orthorhombic ScAlN2(110) [wurtzite (10-10)]/trigonal SiO2(10-11), lattice match 2 was studied in ML-r2SCAN+rVV10 with HSE06 band edges, where its valence band offset ΔE_v (positive if lower in SiO2) equals 2.78 eV.
I4/mmm Rb2HgO2(001) on F-43m ZnTe(100) was studied in ML-r2SCAN+rVV10 with HSE06 band edges, where its valence band offset ΔE_v (positive if lower in ZnTe) equals -1.23 eV.
Within ML-r2SCAN+rVV10 with HSE06 band edges, orthorhombic Si2CN4(100)/cubic Gd2O3(110) (remark: 4f levels left out) is found to have a valence band offset ΔE_v (positive if lower in Gd2O3) of 0.46 eV.
Within ML-r2SCAN+rVV10 with HSE06 band edges, Immm RbO(011) on Pna21 CdP2(100) is found to have a valence band offset ΔE_v (positive if lower in CdP2) of 0.08 eV.
Within ML-r2SCAN+rVV10 with HSE06 band edges, monoclinic La2Si2O7(011)/half-Heusler LiZnN(100) is found to have a valence band offset ΔE_v (positive if lower in LiZnN) of -3.33 eV.
Within ML-r2SCAN+rVV10 with HSE06 band edges, hexagonal WS2(0001)/tetragonal SrS2(112), lattice match 4 is found to have a valence band offset ΔE_v (positive if lower in SrS2) of -0.75 eV.
tetragonal Sr3Ti2O7(001)/tetragonal InGaSb2(100) [zincblende (110)] was studied in ML-r2SCAN+rVV10 with HSE06 band edges, where its valence band offset ΔE_v (positive if lower in InGaSb2) equals -2.64 eV.
Within ML-r2SCAN+rVV10 with HSE06 band edges, cubic ZnS(110)/rhombohedral NaInS2(10-14), lattice match 2 is found to have a valence band offset ΔE_v (positive if lower in NaInS2) of 0.53 eV.